Estimates from a network trained on simulations for known or invented materials (not simulated directly)

With ML-r2SCAN meta-GGA, we obtain for B50C2Mg(011) surface (space group P222) (from the bulk band edges) an E_vac − E_VBM of 5.25 eV.

With ML-r2SCAN+rVV10 with HSE06 band edges, we obtain for a Pt2Te3(0001)/ZnGeAs2(101) Schottky contact (remark: this method failed a lab check) an n-type Schottky barrier height of 0.74 eV.